A fitted model's guesses for possibly hypothetical materials (not calculations)

Crystal	Symmetry	System	Method	Remark	Result
a-Fe–Ga–B (57 at.% Fe, 3 at.% Ga and 40 at.% B)	-	-	ML-r2SCAN	a learned potential made the glass	density 6.92 g/cm³
Y<sub>2</sub>Th<sub>5</sub>VSi<sub>3</sub>H<sub>6</sub>	P4/nmm	-	ML-r2SCAN	-	energy of formation -0.63 eV/atom
amorphous Se58Sr42 oxide	-	-	an ML model of a learned potential	-	density 4.00 g/cm³
Pnma GdGaO3(001) on P21/m ZrSe3(001)	-	-	ML-r²SCAN+rVV10 with HSE06 band edges	4f levels left out	valence offset (film less substrate) -1.25 eV
Zr<sub>5</sub>FeRu<sub>4</sub>	P4/mmm	-	ML-r2SCAN	-	plasma frequency 3.68 eV
LuHfSbO<sub>6</sub>	P-31c	(0001) facet	ML-r2SCAN	-	surface energy 1.18 J/m2
NiSi<sub>2</sub>/GaP(110) stack	-	-	ML-r2SCAN	-	interface energy 0.89 J/m²
MgZr2Cr12Ni2Rh10	Pmm2	-	ML-r2SCAN	-	phonon-limited resistivity at 300 K 69 μΩ cm